Surrogate-model predictions for real and hypothetical materials (not calculations)

[ML-DFT-r2SCAN] HfMgZn(010) surface (space group Cmcm): γ_surf = 1.01 J m⁻²
[ML-DFT-r2SCAN] YFe6Ge6(041) surface (space group Cmcm): γ_surf = 1.37 J m⁻²